Surrogate-model predictions

When BaZrO3 (100) [Pm-3m] with a TiPtGe (100) [F-43m] overlayer is calculated with ML-estimated r2SCAN+rVV10, the work of separation W_sep is 1.47 J/m2. We ran ML-estimated r2SCAN+rVV10 on IrSi (101) [Pnma] with a HfC (100) [Fm-3m] overlayer and found that its work of separation W_sep is 2.93 J/m2. We ran ML-estimated r2SCAN+rVV10 on Bi2TeO6 (010) [Cmce] with a Cu (111) [Fm-3m] overlayer (remark: this method failed a lab check: work of separation) and found that its work of separation W_sep is 1.64 J/m2. We ran ML-estimated r2SCAN+rVV10 on NiSi (011) [Pnma] with a MoSi2 (001) [I4/mmm] overlayer and found that its work of separation W_sep is 3.11 J/m2. When P6/mmm TiB2(0001) on Fd-3m Ge(111) is calculated with ML-estimated r2SCAN+rVV10 (remark: this method failed a lab check: work of separation), the work of separation W_sep is 3.49 J/m2. We ran ML-estimated r2SCAN+rVV10 on AgCl (100) [Fm-3m] with a ZnIn2Se4 (001) [I-4] overlayer and found that its work of separation W_sep is 0.96 J/m2. When KF (100) [Fm-3m] with a TiGa3 (101) [I4/mmm] overlayer is calculated with ML-estimated r2SCAN+rVV10 (remark: this method failed a lab check: work of separation), the work of separation W_sep is 0.29 J/m2. When BaSnO3 (110) [Pm-3m] with a WS2 (0001) [P63/mmc] overlayer is calculated with ML-estimated r2SCAN+rVV10, the work of separation W_sep is 0.38 J/m2. When C2/m ZnV2O6(001) on P-3m1 CaMg2N2(0001) is calculated with ML-estimated r2SCAN+rVV10, the work of separation W_sep is 1.19 J/m2. When P63/mmc Nb4AlC3(0001) on Fm-3m Li3Sb(110) is calculated with ML-estimated r2SCAN+rVV10 (remark: this method failed a lab check: work of separation), the work of separation W_sep is 2.21 J/m2. We ran ML-estimated r2SCAN+rVV10 on PbF2 (110) [Fm-3m] with a PdGa (110) [P213] overlayer (remark: this method failed a lab check: work of separation) and found that its work of separation W_sep is 0.47 J/m2. When P-31m CaSb2O6(11-20) on R-3c Fe2O3(0001) is calculated with ML-estimated r2SCAN+rVV10, the work of separation W_sep is 1.26 J/m2. When LaAsTe (001) [Pnma] with an AgIn5Se8 (001) [P-42m] overlayer is calculated with ML-estimated r2SCAN+rVV10, the work of separation W_sep is 0.57 J/m2. We ran ML-estimated r2SCAN+rVV10 on Nb3Au (100) [Pm-3n] with a Ni3Ge (100) [Pm-3m] overlayer and found that its work of separation W_sep is 5.17 J/m2. We ran ML-estimated r2SCAN+rVV10 on the Si3N4 (0001) (α-silicon nitride type)/Cu (111) interface (remark: this method failed its lab check) and found that its work of separation W_sep is 1.75 J/m2. We ran ML-estimated r2SCAN+rVV10 on Cu (100) [Fm-3m] with a W (111) [Im-3m] overlayer and found that its work of separation W_sep is 3.83 J/m2. When Fm-3m CdF2(111) on F-43m AlP(111)A is calculated with ML-estimated r2SCAN+rVV10, the work of separation W_sep is 1.89 J/m2. When ScB2 (10-11) [P6/mmm] with a Co (10-10) [P63/mmc] overlayer is calculated with ML-estimated r2SCAN+rVV10, the work of separation W_sep is 3.49 J/m2. When Fm-3m Co(100) on F-43m BN(100) is calculated with ML-estimated r2SCAN+rVV10 (remark: this method failed a lab check: work of separation), the work of separation W_sep is 3.96 J/m2. When AgAlSe2 (110) [I-42d] with a Ni3Sn4 (20-1) [C2/m] overlayer is calculated with ML-estimated r2SCAN+rVV10 (remark: this method failed a lab check: work of separation), the work of separation W_sep is 0.94 J/m2. When Fe (100) [Im-3m] with a Nb2C (011) [Pnma] overlayer is calculated with ML-estimated r2SCAN+rVV10, the work of separation W_sep is 3.56 J/m2. We ran ML-estimated r2SCAN+rVV10 on WN (10-12) [P-6m2] with a Co2FeAl (111) [Fm-3m] overlayer and found that its work of separation W_sep is 5.27 J/m2. When La2O2S (01-11) [P-3m1] with a ScSe (100) [Fm-3m] overlayer is calculated with ML-estimated r2SCAN+rVV10 (remark: this method failed a lab check: work of separation), the work of separation W_sep is 1.21 J/m2. We ran ML-estimated r2SCAN+rVV10 on Bi2GeO5 (100) [Cmc21] with a HfGeTe4 (010) [Cmc21] overlayer and found that its work of separation W_sep is 0.21 J/m2. We ran ML-estimated r2SCAN+rVV10 on the FeB-structured TiB (101)/Pt (001) interface (remark: this method has passed no lab check, and failed one on pairs that react) and found that its work of separation W_sep is 5.15 J/m2. We ran ML-estimated r2SCAN+rVV10 on Fm-3m TaN(100) on P42/mnm Ti2N(210) and found that its work of separation W_sep is 3.89 J/m2. When Pm-3n Mo3Si(100) on P3121 GeO2(01-11) is calculated with ML-estimated r2SCAN+rVV10 (remark: this method failed a lab check: work of separation), the work of separation W_sep is 2.78 J/m2. We ran ML-estimated r2SCAN+rVV10 on Na2O (110) [Fm-3m] with a LaSn3 (110) [Pm-3m] overlayer (remark: this method failed a lab check: work of separation) and found that its work of separation W_sep is 1.24 J/m2. We ran ML-estimated r2SCAN+rVV10 on Pm-3m Ti3InN(100) on Cmcm Hf3AlN(021) and found that its work of separation W_sep is 3.74 J/m2. When CaZnF4 (101) [I41/a] with a Ti5Si4 (101) [P41212] overlayer is calculated with ML-estimated r2SCAN+rVV10 (remark: this method failed a lab check: work of separation), the work of separation W_sep is 1.64 J/m2. We ran ML-estimated r2SCAN+rVV10 on PbTiO3 (100) [P4mm] with a TiRu (111) [Pm-3m] overlayer (remark: this method failed a lab check: work of separation) and found that its work of separation W_sep is 2.7 J/m2. When Fm-3m ScS(100) on I41/a SrZnF4(001) is calculated with ML-estimated r2SCAN+rVV10 (remark: this method failed a lab check: work of separation), the work of separation W_sep is 1.22 J/m2.